Output of a DFT surrogate for real and hypothetical materials (not first-principles results).

With ML-r²SCAN, we obtain for In2O3-ZrO2-ZnO-Ga2O3 glass (28.4 mol% In2O3, 28.4 mol% ZnO and 13.5 mol% Ga2O3, balance ZrO2) (remark: a learned potential made the glass) a static dielectric constant of 16.5.